Neural-network predictions:

Formula & Space group & System & Functional & Remark & Result \\
\hline
Tl(0001) on LaInO3(010) (orthorhombic perovskite structure) & - & - & ML-r2SCAN+rVV10 with HSE06 band edges & - & electron Schottky barrier 1.70 eV \\
amorphous Sr76Ga24 oxynitride with 37% N & - & - & ML-DFT (r2SCAN) & a learned potential made the glass & energy of formation per atom -1.94 eV per atom \\
tetragonal Sn(101)/monoclinic HfS3(001) interface & - & - & ML-r2SCAN+rVV10 & this method failed a lab check & work of separation 0.38 J m-2 \\
Sc3ZnC & C2/m, No. 12 & - & ML-DFT (r2SCAN) & - & plasma frequency ωp 1.96 eV \\
Li2W2O7 & Ima2, No. 46 & - & ML-DFT (r2SCAN) & without LO-TO splitting & highest-frequency Γ mode without LO–TO splitting 973 1/cm \\
a-Si0.54Al0.31Zr0.08Ca0.07O0.963N0.542 & - & - & ML-r2SCAN+rVV10 & a learned potential made the glass & Young modulus 141 GPa \\
fcc Ni(111)/hexagonal AlN(10-10) contact & - & - & ML-r2SCAN+rVV10 with HSE06 band edges & this method failed a lab check & electron Schottky barrier 3.11 eV \\
fcc Ag(100)/orthorhombic Sr2SnS4(010) contact & - & - & ML-r2SCAN+rVV10 with HSE06 band edges & this method failed a lab check & electron Schottky barrier 1.38 eV \\
orthorhombic Cs2P3(001)/orthorhombic CaSc2O4(100) interface & - & - & ML-r2SCAN+rVV10 & this method failed a lab check & work of separation 0.47 J m-2 \\
Ca8Y2Er2SiB6O25 & P-1, No. 2 & - & ML-r2SCAN and HSE06 & - & total (electronic + ionic) dielectric constant 12.6 \\
Ag2CuGaF7 & C2/c, No. 15 & Cu/Ga site exchange, charge: 0 & ML-DFT (r2SCAN) & - & total energy change on exchanging the positions of two nearby atoms 0.50 eV \\
ScNb2C2 & C2/c, No. 15 & - & ML-DFT (r2SCAN) & - & mean linear CTE at 300 K 5.0 ×10⁻⁶ K⁻¹ \\
Hf2CoIrAs2 & Pm, No. 6 & - & ML-DFT (r2SCAN) & - & effective mass of electrons 0.34 m_0 \\
La3RhFe3 & C2/m & - & ML-DFT (r2SCAN) & - & estimated energy band gap 0.00 eV \\
a-Si0.5Al0.5O1.273N0.318 & - & - & an ML model of a learned potential & - & mass density ρm 2.69 g cm⁻³ \\
ZrTiS4 in bilayer form & - & - & ML-r2SCAN+rVV10 & this method failed a lab check & work of separation 0.296 J m-2 \\